Surrogate-model predictions for possibly hypothetical materials (not calculations).

Crystal & Space group & Theory & Intraband plasma frequency [eV] \\
\hline
Nb$_{14}$TiFe & P4/mmm, No. 123 & ML-DFT (r2SCAN) & 5.6 \\